At the ML-r²SCAN with hybrid band edges level, amorphous Ta0.7Sn0.3O2.35 on GaN (remark: a learned potential made the glass; this method failed a lab check) shows a conduction band offset (Ta0.7Sn0.3O2.35 relative to GaN) of 0.86 eV. According to ML-r²SCAN with hybrid band edges, a-Y0.6Si0.4O1.7 deposited on 1L-MoS2 (remark: a learned potential made the glass; this method failed a lab check) has a conduction band offset (Y0.6Si0.4O1.7 relative to MoS2) of 3.17 eV. At the ML-r²SCAN with hybrid band edges level, a-Nb0.8Y0.2O2.3 deposited on GaN (remark: a learned potential made the glass; this method failed a lab check) shows a conduction band offset (Nb0.8Y0.2O2.3 relative to GaN) of 0.94 eV. According to ML-r²SCAN with hybrid band edges, a-Ta0.8Zn0.2O2.2 deposited on GaN (remark: a learned potential made the glass; this method failed a lab check) has a conduction band offset (Ta0.8Zn0.2O2.2 relative to GaN) of 1.40 eV. According to ML-r²SCAN with hybrid band edges, a-HfMgO3 deposited on Si (remark: a learned potential made the glass; this method failed a lab check) has a conduction band offset (HfMgO3 relative to Si) of 1.66 eV. According to ML-r²SCAN with hybrid band edges, a-Lu0.7Y0.3O0.7Er0.3 deposited on 4H-SiC (remark: a learned potential made the glass; this method failed a lab check; 4f levels left out) has a conduction band offset (Lu0.7Y0.3O0.7Er0.3 relative to 4H-SiC) of -0.22 eV. At the ML-r²SCAN with hybrid band edges level, a-Al0.7Pr0.3O1.5 deposited on GaN (remark: a learned potential made the glass; this method failed a lab check; 4f levels left out) shows a conduction band offset (Al0.7Pr0.3O1.5 relative to GaN) of 2.19 eV. According to ML-r²SCAN with hybrid band edges, a-Ta0.6Sr0.4O1.9 deposited on Si (remark: a learned potential made the glass; this method failed a lab check) has a conduction band offset (Ta0.6Sr0.4O1.9 relative to Si) of 1.17 eV. According to ML-r²SCAN with hybrid band edges, a-Hf0.9Ba0.1O1.38N0.35 deposited on 4H-SiC (remark: a learned potential made the glass; this method failed a lab check) has a conduction band offset (Hf0.9Ba0.1O1.38N0.35 relative to 4H-SiC) of 0.42 eV. At the ML-r²SCAN with hybrid band edges level, a-Zr0.9Y0.1O1.5 deposited on Si (remark: a learned potential made the glass; this method failed a lab check) shows a conduction band offset (Zr0.9Y0.1O1.5 relative to Si) of 1.21 eV. According to ML-r²SCAN with hybrid band edges, amorphous Tb0.8Zr0.2O1.6 on GaN (remark: a learned potential made the glass; this method failed a lab check; 4f levels left out) has a conduction band offset (Tb0.8Zr0.2O1.6 relative to GaN) of 1.42 eV. At the ML-r²SCAN with hybrid band edges level, a-Si0.8Dy0.2O1.9 deposited on GaN (remark: a learned potential made the glass; this method failed a lab check; 4f levels left out) shows a conduction band offset (Si0.8Dy0.2O1.9 relative to GaN) of 3.54 eV. According to ML-r²SCAN with hybrid band edges, a-Hf0.8Zr0.2O2 deposited on 1L-MoS2 (remark: a learned potential made the glass; this method failed a lab check) has a conduction band offset (Hf0.8Zr0.2O2 relative to MoS2) of 2.22 eV. At the ML-r²SCAN with hybrid band edges level, a-P0.9Al0.1O2.4 deposited on GaN (remark: a learned potential made the glass; this method failed a lab check) shows a conduction band offset (P0.9Al0.1O2.4 relative to GaN) of 4.87 eV. According to ML-r²SCAN with hybrid band edges, a-Sc0.8Ba0.2O1.2N0.13 deposited on GaSb (remark: a learned potential made the glass; this method failed a lab check) has a conduction band offset (Sc0.8Ba0.2O1.2N0.13 relative to GaSb) of 2.11 eV. At the ML-r²SCAN with hybrid band edges level, a-TiO2 deposited on AlGaAs2 (remark: a learned potential made the glass; this method failed a lab check) shows a conduction band offset (TiO2 relative to AlGaAs2) of -0.16 eV.